Estimated by a model fitted to DFT

P6/mmm AlB2(10-12) on Fm-3m PbS(111) was studied in ML-estimated r2SCAN+rVV10 (remark: this method failed a lab check: work of separation), where its work of interfacial separation equals 0.63 J m-2.
P4/nmm HfSiS(001) on Pnma CaH2(001) was studied in ML-estimated r2SCAN+rVV10 (remark: this method failed a lab check: work of separation), where its work of interfacial separation equals 0.53 J m-2.
Within ML-estimated r2SCAN+rVV10, a nickel monosilicide (001)/NbGa₃(001) junction is found to have a work of interfacial separation of 2.94 J m-2.
Within ML-estimated r2SCAN+rVV10, a lead selenide (110)/Ba₄Ta₂O₉(0001) junction is found to have a work of interfacial separation of 0.71 J m-2.
P63/mmc Zn(0001) on P4/mmm NbIr(110) was studied in ML-estimated r2SCAN+rVV10, where its work of interfacial separation equals 3.28 J m-2.
Within ML-estimated r2SCAN+rVV10, a dihafnium silicide (001)/TiW(100) [bcc (100)] junction is found to have a work of interfacial separation of 4.68 J m-2.
Within ML-estimated r2SCAN+rVV10, R-3m Sb(01-15) on Fm-3m CaO(100) (remark: this method failed a lab check: work of separation) is found to have a work of interfacial separation of 0.39 J m-2.
P63/mmc Sr(0001) on P63/mmc Cr2AlC(0001) was studied in ML-estimated r2SCAN+rVV10, where its work of interfacial separation equals 2.1 J m-2.
Within ML-estimated r2SCAN+rVV10, P-62m Pd2Si(10-10) on P2/c ZnWO4(111) (remark: this method failed a lab check: work of separation) is found to have a work of interfacial separation of 1.21 J m-2.
a nickel disilicide (111)/thorium(111) junction was studied in ML-estimated r2SCAN+rVV10, where its work of interfacial separation equals 3.03 J m-2.
a pentatantalum trisilicide (110)/cesium tellurium chloride (100) junction was studied in ML-estimated r2SCAN+rVV10 (remark: this method failed a lab check: work of separation), where its work of interfacial separation equals 0.7 J m-2.
a scandium monotelluride (10-10)/lanthanum oxytelluride (101) junction was studied in ML-estimated r2SCAN+rVV10 (remark: this method failed a lab check: work of separation), where its work of interfacial separation equals 0.66 J m-2.
an aluminum fluoride (10-14)/strontium fluoride (110) junction was studied in ML-estimated r2SCAN+rVV10, where its work of interfacial separation equals 0.58 J m-2.
a LuRh₂(111)/aluminum tetraoxycarbide (110) junction was studied in ML-estimated r2SCAN+rVV10 (remark: this method failed a lab check: work of separation), where its work of interfacial separation equals 2.21 J m-2.
P42/n Hf3Ge(100) on I-42d CaGeN2(001) was studied in ML-estimated r2SCAN+rVV10 (remark: this method failed a lab check: work of separation), where its work of interfacial separation equals 3.3 J m-2.
Within ML-estimated r2SCAN+rVV10, an indium nitride (0001)B/rhombohedral indium monoselenide (0001) junction is found to have a work of interfacial separation of 0.37 J m-2.
a fcc cobalt(100)/vanadium dihydride (111) junction was studied in ML-estimated r2SCAN+rVV10, where its work of interfacial separation equals 3.94 J m-2.
Within ML-estimated r2SCAN+rVV10, I4/mcm CoSn2(101) on P63/mmc Ta4AlC3(0001) is found to have a work of interfacial separation of 3.18 J m-2.
a xenon tetrafluoride (10-2)/yttrium scandate (100) junction was studied in ML-estimated r2SCAN+rVV10, where its work of interfacial separation equals 2.06 J m-2.
Within ML-estimated r2SCAN+rVV10, a barium hexafluorogermanate (10-10)/beryllium sulfide (110) junction is found to have a work of interfacial separation of 0.26 J m-2.
an YbIn(110)/indium antimonide (110) junction was studied in ML-estimated r2SCAN+rVV10 (remark: this method failed a lab check: work of separation), where its work of interfacial separation equals 1.32 J m-2.
Within ML-estimated r2SCAN+rVV10, P63/mmc Hf(10-11) on Pbam Y4C5(010) is found to have a work of interfacial separation of 3.89 J m-2.
I41/amd WB(001) on I41/a SrAu2O4(112) was studied in ML-estimated r2SCAN+rVV10 (remark: this method failed a lab check: work of separation), where its work of interfacial separation equals 3 J m-2.
Within ML-estimated r2SCAN+rVV10, a PrPt₂(100)/bismuth telluride (0001) junction (remark: this method failed a lab check: work of separation) is found to have a work of interfacial separation of 1.54 J m-2.
a nickel monoaluminide (110)/dinickel silicide (001) junction was studied in ML-estimated r2SCAN+rVV10, where its work of interfacial separation equals 3.25 J m-2.
the titanium(0001)–molybdenum mononitride (10−10) (δ-MoN type) interface was studied in ML-estimated r2SCAN+rVV10 (remark: this method has passed no lab check, and failed one on pairs that react), where its work of separation (WoS) equals 4.96 J m-2.
a nickel monoboride (010)/boron phosphide (100) junction was studied in ML-estimated r2SCAN+rVV10 (remark: this method failed a lab check: work of separation), where its work of interfacial separation equals 2.72 J m-2.
the cobalt aluminide (110)–molybdenum trioxide (100) (molybdite type) interface was studied in ML-estimated r2SCAN+rVV10 (remark: this method failed a lab check: a work of adhesion's change between two substrates), where its work of separation (WoS) equals 1.54 J m-2.
Within ML-estimated r2SCAN+rVV10, an yttrium diboride (10-11)/HoHg(100) junction is found to have a work of interfacial separation of 2.53 J m-2.
a tungsten monoboride (001)/cobalt distannide (101) junction was studied in ML-estimated r2SCAN+rVV10, where its work of interfacial separation equals 2.38 J m-2.
a Hf₂Te(001)/SrMg₂N₂(0001) junction was studied in ML-estimated r2SCAN+rVV10 (remark: this method failed a lab check: work of separation), where its work of interfacial separation equals 1.08 J m-2.
a TbHg(110)/Ta₅N₆(0001) junction was studied in ML-estimated r2SCAN+rVV10, where its work of interfacial separation equals 2.75 J m-2.